Predictions of a model fitted to DFT for materials that may not exist:

At the ML-r2SCAN meta-GGA level, Fr2YbNaF6 (space group P21, no. 4) shows an effective mass of a hole (m*_h) of 32 m_0.
According to ML-r2SCAN+rVV10 with HSE06 band edges, K(110) deposited on MgO(110) (rock salt type) has an n-SBH of 2.41 eV.
At the ML-r2SCAN+rVV10 level, ZnHgIrPdS5 (space group P-4m2) shows a predicted band-gap energy of 0.00 eV.
According to ML-r2SCAN, quasi-harmonic to first order, Ti16N19 (space group Fmmm, no. 69) has a mean linear thermal expansion coefficient at room temperature from r2SCAN of 7.8 ×10⁻⁶ K⁻¹.